LiAl4O8H3 (Pm)
functional: ML-HSE
static dielectric constant: 9.9

Cs2TeO3 (P-3m1)
functional: ML-r²SCAN
static dielectric constant: 7.6

Cr4FeMgO8 (Pna21)
functional: ML-r2SCAN+U and PBEsol+U
static dielectric constant: 11.6

AlYCaO4 (I4mm)
functional: ML-r²SCAN
static dielectric constant: 21.7

Sr5As2W2O16 (P21)
functional: ML-r2SCANh
static dielectric constant: 16.1

Yb2Zr3SiWO14 (P-1)
functional: ML-r²SCAN
static dielectric constant: 20.3

Ti4Ba2O9F2 (C2/m)
functional: ML-r²SCAN
static dielectric constant: 36.2

LiNbO3 (R3c)
functional: ML-r²SCAN
static dielectric constant: 34.6

GeMnTl4Se8 (C2)
functional: ML-r2SCAN and HSE06
static dielectric constant: 21.0

Ga2Ba2O5 (Pbca)
functional: ML-HSE
static dielectric constant: 13.1

Sc4N2S3 (C2/m)
functional: ML-r²SCAN
static dielectric constant: 17.1

MoTe2O7 (P21/c)
functional: ML-r²SCAN
static dielectric constant: 15.8

LuI3O9 (Cm)
functional: ML-HSE
static dielectric constant: 10.4

VAlMg2N4 (Pmn21)
functional: ML-r²SCAN
static dielectric constant: 10.6

NiB3O3(OH)5·H2O (P-1)
functional: ML-r2SCAN and r2SCAN+rVV10
static dielectric constant: 5.05

Rb2Pb2Ge2O7 (P-3m1)
functional: ML-r²SCAN
static dielectric constant: 9.4